Surrogate-model predictions for possibly hypothetical materials (not first-principles results):

With ML-r2SCAN+rVV10, we obtain for Hg3CeF6 (mercury cerium fluoride) (P-31m, no. 162) a reflectance at 550 nm of 52.2 %.
With ML-r²SCAN, we obtain for V2CrMn (P4/mmm) a reflectance at 550 nm of 52.4 %.
Calculations on La2AgAuCo4 intermetallic (Amm2, no. 38) with ML-r²SCAN yield a reflectance at 550 nm of 53.3 %.
Calculations on Y3C2Sb (Cmcm, no. 63) with ML-r²SCAN yield a reflectance at 550 nm of 38.6 %.
With ML-r2SCAN+rVV10, we obtain for BaFeGa2 intermetallic (Cmcm, no. 63) a reflectance at 550 nm of 47.4 %.
Calculations on VCoB2 (Fmm2) with ML-r²SCAN yield a reflectance at 550 nm of 52.8 %.
Calculations on ordered Mg0.875Zn0.125 (I4/mmm, no. 139) with ML-r²SCAN yield a reflectance at 550 nm of 91.5 %.
With ML-r²SCAN, we obtain for Ba2MnCuZn6 intermetallic (R-3m, no. 166) a reflectance at 550 nm of 57.9 %.
With ML-r²SCAN, we obtain for CaY2Ga6 intermetallic (P6/mmm, no. 191) a reflectance at 550 nm of 44.9 %.
With ML-r²SCAN, we obtain for Mg2Hf intermetallic (R-3m, no. 166) a reflectance at 550 nm of 72.6 %.
With ML-r²SCAN, we obtain for Ba2ZnGa7 (P63/mcm) a reflectance at 550 nm of 58.9 %.
With ML-r²SCAN, we obtain for Sr4RhIr intermetallic (C2/c, no. 15) a reflectance at 550 nm of 45.6 %.
Calculations on Na2PtH2 (I4/mmm) with ML-r²SCAN yield a reflectance at 550 nm of 51.5 %.
Calculations on Ta4Cu2N (tantalum copper nitride) (Fd-3m, no. 227) with ML-r²SCAN yield a reflectance at 550 nm of 53.7 %.
With ML-r²SCAN, we obtain for BaCa7Mg6GaIr (Pnma, no. 62) a reflectance at 550 nm of 63.3 %.
With ML-r²SCAN, we obtain for Ti3CrIn5Ge3B4 (P2/m, no. 10) a reflectance at 550 nm of 57.0 %.
Calculations on Pt2Nb6Ga intermetallic (C2/m, no. 12) with ML-r²SCAN yield a reflectance at 550 nm of 61.9 %.
With ML-r²SCAN, we obtain for Co6SnP (cobalt tin phosphide) (P-6m2, no. 187) a reflectance at 550 nm of 59.5 %.
With ML-r2SCAN+rVV10, we obtain for La4Tb3Se8 (lanthanum terbium selenide) (C2/m, no. 12) a reflectance at 550 nm of 10.4 %.
Calculations on CaSc2Al4Ga6Au4 (P-1, no. 2) with ML-r²SCAN yield a reflectance at 550 nm of 59.8 %.
Calculations on Pt2Cu2Al intermetallic (R-3m, no. 166) with ML-r²SCAN yield a reflectance at 550 nm of 59.2 %.
With ML-r²SCAN, we obtain for TaPt9Al2 intermetallic (P4/mmm, no. 123) a reflectance at 550 nm of 59.5 %.
Calculations on Ti3Ir (R-3m) with ML-r²SCAN yield a reflectance at 550 nm of 56.0 %.
With ML-r²SCAN, we obtain for Pd8Ge2Si (C2/m) a reflectance at 550 nm of 53.4 %.